hexagonal CaCe2N3 (P63/mmc, no. 194) by ML-hybrid DFT (HSE06) → predicted band gap 0.0 eV
trigonal As3Ca2Sb3Zn (P-3m1, no. 164) by ML-hybrid DFT (HSE06) → predicted band gap 0.0 eV